## Cr2 O6 Sr1 (#8)
ML-HSE06 results
ε_inf: 3.73

## C₁₆H₃₂CoN₆O₁₄ (#2)
ML-r2SCANh results
ε_inf: 2.57

## Er1 N1 O5 Ta2 (#7)
ML-HSE06, on the structure from HSEsol results
high-frequency dielectric constant (HSE06): 5.07

## oxovanadium(V) phosphate (VPO₅) (#176)
ML-HSE06 results
ε_inf: 3.81

## Cl18 Cs6 In1 Mg5 (#2)
ML-r2SCAN results
r2SCAN high-frequency relative permittivity: 2.85

## O8 Si3 Th1 (#12)
ML-HSE06 results
ε_inf: 3.04

## Ag2CdSe2 (C2/m)
ML-r2SCAN results
r2SCAN high-frequency relative permittivity: 9.1

## O9 Ti3 Y2 (#26)
ML-r2SCAN results
r2SCAN high-frequency relative permittivity: 5.52